Throughout this document, values are a machine-learned model's estimates of what the named functional would produce, not calculations or measurements. Some random noise has been added.

For the complex formed by the copper interstitial and a substitutional iron dopant in Si (elemental silicon), ML-estimated HSE06 hybrid DFT gives the binding energy (positive if they attract) (between neutral defects) as 2.0 eV.
Applied to an extra Ta atom between lattice sites attached to a monovacancy with three Sb substituted in its first shell in diamond-cubic Ge (Fd-3m), ML-estimated HSE06 hybrid DFT gives the interstitial detachment energy (cost of moving the added interstitial far from the cluster, all species neutral) as about 1.99 eV.
At the ML-estimated HSE06 hybrid DFT level, the binding energy E_b for neutral defects (energy cost of separating the pair) for interstitial Ag paired with a substitutional Re impurity at the Si site in zinc-blende Si0.5Ge0.5 (No. 216, ordered alloy structure) is about 1.6 eV.
For a system consisting of a single Pd interstitial trapped by a vacancy whose nearest neighbours include three Sb in diamond cubic Si (Fd-3m), the ML-estimated HSE06 hybrid DFT trapping energy (energy released when the neutral cluster binds one more neutral interstitial) is 2.32 eV.
The ML-estimated HSE06 hybrid DFT data give the association energy (neutral pair from neutral constituents, energy cost of separating the pair) for a substitutional bismuth impurity complexed with a fluorine interstitial defect in germanium as 1.2 eV.
For reference, the ML-estimated HSE06 hybrid DFT binding energy E_b (positive means attraction) for neutral pair from neutral constituents for Mo on Si's site next to interstitial Au in diamond cubic Si (Fd-3m) is 3.18 eV.
Our ML-estimated HSE06 hybrid DFT estimate of the capture energy (drop in energy on adding one neutral interstitial to the neutral cluster) for an extra Mn atom between lattice sites bound to a vacant site bordered by two Be in substitutional positions in diamond cubic elemental silicon is 1.95 eV.
